Learned estimates of DFT results for known or invented materials.

According to ML-r2SCAN, Ba3Y2Cd6P6Pd6 [P4/nmm] has a formation energy of -0.87 eV per atom.
At the ML-r2SCAN+rVV10 with HSE06 band edges level, α-In2Se3 monolayer (octahedral In down)/Al(110) (remark: this method failed a lab check) shows an n-SBH of -0.34 eV.